Estimates, from a fitted model

Columns: ML-estimated melting temperature [K]; ML-estimated Youngs modulus [GPa]; ML-estimated mean atomic volume [Å³]; ML-estimated shear modulus [GPa]
I4/mmm CrPt8: 1800 228 14.8 85
La0.4Gd0.6Cl3: 960 40.9 25 15.7
hafnium tetrabromide: 680 17.1 33 6.7
Cd2Si: 850 83 22 33.3
YbSiRh3: 1800 182 15.0 68
LaGaAg3I9O27: 780 43.8 15.6 16.9
HoTa2: 2100 99 22 37.7
LuCl4: 780 21.3 28 8.2